* Al4SnBi2Te (space group I-42m): ML-r²SCAN+rVV10 B0 47.5 GPa